Estimated by a model fitted to DFT

At the ML-predicted HSE06 level, C on O's site next to Te on O's site in rutile SnO2 (remark: shallow levels aren't counted) shows a transition level below conduction band (+6/+4) of 1.86 eV.

According to ML-HSE06, As on the In sublattice as a nearest neighbour of Mn at a site normally held by In in zinc-blende InP has a complex binding energy for total charge +2 of 0.18 eV.